# Machine-learning estimates for possibly hypothetical materials

When InSb3O6 (space group Pbca) is calculated with ML-HSE06, the predicted band gap is 3.05 eV.
When BaGaTe (space group Pnma) is calculated with ML-HSE06 with spin-orbit coupling, the predicted band gap is 0.00 eV.
We ran ML-HSE06 on Ca3NiPtO6 (space group C2/c) and found that its predicted band gap is 4.11 eV.
We ran ML-HSE06 on Y2Mg2Zr2HgP2O15 (space group P-1) and found that its predicted band gap is 4.23 eV.
We ran ML-HSE06 on AcCuW2O8 (space group P-1) and found that its predicted band gap is 2.79 eV.
We ran ML-HSE06 on ThGe18TeSe2 (space group Imm2) and found that its predicted band gap is 0.18 eV.
When SiCH4I (space group Pbca) is calculated with ML-HSE06, the predicted band gap is 5.11 eV.
When ordered KTe0.5Se0.5 (space group P31m) is calculated with ML-HSE06+D3, the predicted band gap is 1.47 eV.